{"formula": "B₆Ca₄O₁₂S", "sg": "No. 217", "xc": "ML-r2SCAN meta-GGA", "ionic dielectric constant": 7}
{"formula": "B₂₀LiMo₈N₂₅", "sg": "No. 6", "xc": "ML-r2SCAN meta-GGA", "maximum local moment m_max [Bohr magnetons]": 0.4}
{"formula": "Mg₃P₄TeZn₂", "sg": "No. 122", "xc": "ML-r2SCAN shifted to the HSE06 gap", "ordinary refractive index at 589 nm": 3.3}
{"formula": "Ruddlesden–Popper potassium tetrafluoronickelate(II)", "xc": "ML-r2SCAN meta-GGA", "r2SCAN-calculated gap in the absence of spin-orbit effects [eV]": 4.0}